README: all listed values are machine-learned estimates of what the stated method would give and should not be cited as calculations or measurements. Some random noise has been added.

Estimated binding energy (energy released when two neutral defects form a neutral pair) for a complex of Cr occupying one Ge site and Sr substituting for Ge at nearest-neighbour separation in germanium (surrogate HSE06): 1.91 eV.
For reference, the surrogate r2SCAN interface segregation energy (referenced to the dopant inside the semiconductor, negative if the best interface site attracts it) for Mo8P5 on Si(111) with a single N interstitial at the interface (remark: an idealized interface) is -2.40 eV.
In the surrogate r2SCAN+rVV10 description of a layer of RuAl(110) on a substrate of Mg-ended KMgF3(001) (cubic perovskite structure) with 7.4e14 atoms/cm² of S sandwiched between them (remark: this method failed a lab check: a work of adhesion's change between two substrates), the relaxed separation energy per unit area is 0.3 J/m².
For SiC (F-43m) with a single Cl interstitial sitting right next to Fe substituting for Si (remark: all defects neutral), the pair binding energy expected from surrogate HSE06 is 2.7 eV.
At the surrogate HSE06 level, the binding energy (drop in energy from two distant neutral defects to one neutral pair) for the Co interstitial and P on the O sublattice in adjacent positions in the Al2O3 (R-3c) lattice is 6.0 eV.
With surrogate r2SCAN, the relaxed separation work (lower of the values for leaving the impurity on the film or on the substrate) for Ru(0001) bonded to rock salt-type SrO(001) with N at 1/2 monolayer coverage in between (remark: not checked against measurements) is about 0.5 J/m².
The value we adopt for the surrogate HSE06 binding energy (energy released when two neutral defects form a neutral pair) of zinc-blende GaSb containing one N atom in an interstitial position and an extra Zn atom between lattice sites as nearest neighbours is 2.3 eV.
Within the surrogate r2SCAN+rVV10 approximation, the relaxed work of separation for Tl(0001) bonded to KBr(001) (rock salt structure) with a sheet density of 4.7e14 Al atoms per cm² in between (remark: this method failed a lab check: a work of adhesion's change between two substrates) takes the value about 0.2 J/m².
The surrogate HSE06 value of the trapping energy (energy released when the neutral cluster binds one more neutral interstitial) for the Pd interstitial added to a cluster of four P substituted next to a vacancy in germanium is about 3.30 eV.
The surrogate HSE06 result for the full dissociation energy (cost of separating the cluster into a vacancy and individual dopants, all neutral) of the dopant-decorated vacancy Zn3SeV in germanium is about 4.7 eV.
For the pair binding energy of the Na_Ga substitutional defect and a single Se atom replacing O on neighbouring sites in β-Ga2O3 (remark: all defects neutral), surrogate HSE06 yields 0.5 eV.
For substitutional Te located at the Ge(001)/V5Si3 boundary (remark: an idealized interface), we find the surrogate r2SCAN interface segregation energy (referenced to the dopant inside the semiconductor, negative if the best interface site attracts it) to be about -2.7 eV.
